All results below come from a machine-learned surrogate that estimates what the named method would give; none is a calculation or measurement. Some random noise has been added.

In the case of the nearest-neighbour pair of the Hf_i defect and a single Al interstitial in La2O3, the binding energy (drop in energy from two distant neutral defects to one neutral pair) from estimated HSE06 is -0.1 eV.
The estimated HSE06 data give the sequential binding energy (energy with which the preformed neutral cluster holds one further neutral interstitial) for the complex formed when one H atom in an interstitial position joins a dopant-vacancy complex of composition Ga4V in Si as 1.73 eV.
Checked the estimated HSE06 complex binding energy (sum of the two neutral formation energies minus that of the neutral pair) for one vanadium atom in place of a host Si atom with the Cu_Ge substitutional defect as its nearest neighbour in SiGe, ordered as zinc blende (the real alloy is random) and got 1.3 eV.
The estimated HSE06 neutral-state binding energy for substitutional Au and a single Ru interstitial in adjacent positions in the silicon lattice is 1.9 eV.
Density functional theory with estimated HSE06 puts the incremental interstitial binding energy for the complex formed when an interstitial N atom joins a monovacancy with four Sn substituted in its first shell in silicon (remark: all defects neutral) at 2.0 eV.
The estimated HSE06 prediction for the pairwise binding energy of one Bi atom in place of a host S atom in the first coordination shell of an adsorbed Fe atom in monolayer MoS2 (remark: all defects neutral) is about 1.6 eV.
Modelling the RuAl(110)/MnP-type NiGe(011) interface after the addition of Si impurities at 1.3e15 cm⁻² (remark: this method has passed no lab check, and failed one on pairs that react) with estimated r2SCAN+rVV10, one finds that the separation energy per unit area (after relaxation, impurity kept on the side that minimizes the energy) is 2.3 J/m².
For P occupying one Te site and the O_Te substitutional defect in adjacent positions in the zinc-blende CdTe lattice (remark: all defects neutral), estimated HSE06 gives the pair binding energy as 0.2 eV.
The estimated r2SCAN value of the film-substrate work of separation (including relaxation, with the impurity remaining on the surface where it is more stable) for Rh(001) on PdCoO2(01-12) (delafossite structure) with O at 13.9 atoms per nm² where the two meet (remark: not checked against measurements) is 1.5 J/m2.
Estimated defect-pair binding energy for substitutional Bi on the Si site and one Co atom in an interstitial position on neighbouring sites in Si2N2O (remark: all defects neutral) (estimated HSE06): 2.9 eV.
Based on estimated HSE06, the binding energy (energy released when two neutral defects form a neutral pair) for Y at a site normally held by Si directly beside one Bi atom in place of a host Si atom in SiGe, ordered as zinc blende (the real alloy is random) is estimated at about 1.2 eV.
Next is a single Al interstitial at the plane of contact between amorphous Ta0.9Nb0.1O2.5 and Si(001) (remark: an idealized interface; a learned potential made the glass), where estimated r2SCAN puts the dopant segregation energy at -4.0 eV.
Next is a single Mn interstitial at the interface of Si(111) with an overlayer of W (remark: an idealized interface), where estimated r2SCAN puts the segregation energy per dopant atom at about -2.4 eV.
In this work, the relaxed work of separation (impurity left on the energetically preferred surface) for the Co(0001)/sinoite-type Si2N2O(110) boundary decorated with Cl at 13.2 atoms per nm² (remark: this method failed its lab check) at the estimated r2SCAN+rVV10 level is about 1.2 J/m².
The estimated HSE06 functional places the pair binding strength (energy by which the neutral pair lies below its separate neutral constituents) for an extra N atom between lattice sites in the first coordination shell of an interstitial Li atom in SiGe at 1.7 eV.
The value we adopt for the estimated r2SCAN interface segregation energy of a single Cr interstitial at an interface site in the TiAl3/Si(001) stack (remark: an idealized interface) is -1.57 eV.
The estimated HSE06 functional places the defect-defect binding energy for interstitial Ru immediately neighbouring one Ta atom in place of a host Ge atom in SiGe, ordered as zinc blende (the real alloy is random) (remark: all defects neutral) at 1.6 eV.
